Surrogate-model predictions

formula, theory, remark, work of interfacial separation [J/m²]
orthorhombic CaTiO₃(010) on trigonal SrSb₂O₆(101̄2), ML-estimated r2SCAN+rVV10, -, 1.39
cubic RhSi(100) on tetragonal Ti₄O₅(001), ML-estimated r2SCAN+rVV10, -, 2.37
cubic AlAs(100) on rhombohedral CuAlO₂(011̄2), ML-estimated r2SCAN+rVV10, -, 1.12
hexagonal TaS₂(0001) on orthorhombic ThSe₂(101), ML-estimated r2SCAN+rVV10, this method failed a lab check: work of separation, 0.29
cubic Cu₃Au(110) on chalcopyrite CuAlTe₂(110), ML-estimated r2SCAN+rVV10, this method failed a lab check: work of separation, 1.39
orthorhombic YAlO₃(001) on monoclinic HfSe₃(101̄), ML-estimated r2SCAN+rVV10, -, 0.59
orthorhombic RuSb₂(110) on tetragonal HgCdTe₂(100) [zincblende (110)], ML-estimated r2SCAN+rVV10, -, 0.54
β-Mo₂N(101) on antifluorite Mg₂Si(110), ML-estimated r2SCAN+rVV10, this method failed a lab check: work of separation, 3.16
orthorhombic BaPd(010) on cubic LaZn(111), ML-estimated r2SCAN+rVV10, -, 1.19
hexagonal Mo₂GaC(101̄0) on cubic ZrB₁₂(110), ML-estimated r2SCAN+rVV10, -, 2.49
monoclinic Ir₄Si₅(101̄) on B2 VTc(111), ML-estimated r2SCAN+rVV10, -, 4.29
tetragonal CuAlS₂(110) on orthorhombic BaZnOS(110), ML-estimated r2SCAN+rVV10, -, 1.13
hexagonal NbAu₂(112̄0) on bcc Li(110), ML-estimated r2SCAN+rVV10, -, 2.6
cubic SnTe(110) on orthorhombic RuSb₂(110), ML-estimated r2SCAN+rVV10, -, 0.72
hexagonal ZrNi₃(0001) on rhombohedral ZrCl₂(0001), ML-estimated r2SCAN+rVV10, this method failed a lab check: work of separation, 0.38
SnSe(010) (Cmcm) on tetragonal LaOBr(001), ML-estimated r2SCAN+rVV10, -, 0.32
P63/mmc Ta2AlC(0001) on Pnma LaGaO3(100), ML-estimated r2SCAN+rVV10, this method failed a lab check: work of separation, 2.97
orthorhombic Fe₃Al₂Si₄(010) on hexagonal Ti(101̄0), ML-estimated r2SCAN+rVV10, -, 4.17
Pm-3m Pd3Sn(111) on C2/m TaTe2(20-1), ML-estimated r2SCAN+rVV10, -, 1.13
P-31m Ta2N(11-2-1) on I-42d CaGeN2(101), ML-estimated r2SCAN+rVV10, this method failed a lab check: work of separation, 2.5
hexagonal NbAu₂(112̄0) on tetragonal Cu₂ZnSiTe₄(001), ML-estimated r2SCAN+rVV10, this method failed a lab check: work of separation, 1.63
cubic BaZrO₃(100) on hexagonal YCuO₂(112̄0), ML-estimated r2SCAN+rVV10, -, 1.69
tetragonal HfH₂(112) on cubic ScSb(100), ML-estimated r2SCAN+rVV10, -, 1.74
hexagonal Ru₂B₃(101̄2) on CsCl-type TbZn(110), ML-estimated r2SCAN+rVV10, -, 3.65
monoclinic TaS₃(102̄) on hexagonal PtSn(101̄0), ML-estimated r2SCAN+rVV10, -, 0.45
hexagonal Ti₅Si₃(101̄0) on orthorhombic LiB₃O₅(100), ML-estimated r2SCAN+rVV10, this method failed a lab check: work of separation, 1.44
P42/mnm CoF2(100) on Pnma LaFeO3(100), ML-estimated r2SCAN+rVV10, -, 1.68
marcasite-type NiSb₂(010) on rhombohedral PtTe(0001), ML-estimated r2SCAN+rVV10, -, 0.62
antifluorite Rh₂P(110) on cubic ScPt₃(111), ML-estimated r2SCAN+rVV10, -, 3.28
tetragonal ZrSiSe(001) on tetragonal Sr₄P₂O(001), ML-estimated r2SCAN+rVV10, this method failed a lab check: work of separation, 0.56
P3121 Te(10-10) on R-3 Ba2BiSbO6(11-20), ML-estimated r2SCAN+rVV10, -, 0.35
orthorhombic V₆Si₅(010) on tetragonal W₅Si₃(100), ML-estimated r2SCAN+rVV10, -, 3.06